Machine-learning estimates, not calculations

crystal & functional & remark & work of separation [J/m²] \\
\hline
tetragonal Ir$_{3}$Si (110)/cubic Co$_{2}$MnGa (110) stack & ML-r2SCAN+rVV10 & - & 4.9 \\
P21/m Zn3Mo2O9(101) on C2/c SrSiO3(10-1) & ML-r2SCAN+rVV10 & - & 0.8 \\
hexagonal LaZn$_{5}$ (11$\bar{2}$1)/tetragonal Pr$_{2}$O$_{2}$Te (101) stack & ML-r2SCAN+rVV10 & this method failed a lab check: work of separation & 1.1 \\
orthorhombic CsPbBr$_{3}$ (010)/zinc-blende BN (100) stack & ML-r2SCAN+rVV10 & - & 0.5 \\
cubic CoSi$_{2}$ (110)/body-centered cubic K (110) stack & ML-r2SCAN+rVV10 & - & 1.3 \\
orthorhombic CaAg (111)/tetragonal Ba$_{2}$Nb$_{5}$O$_{9}$ (001) stack & ML-r2SCAN+rVV10 & - & 1.8 \\
B1 TbTe (100)/cubic LaPb$_{3}$ (100) stack & ML-r2SCAN+rVV10 & - & 0.9 \\
CsCl-type TbMg (100)/hexagonal Co (0001) stack & ML-r2SCAN+rVV10 & - & 3.3 \\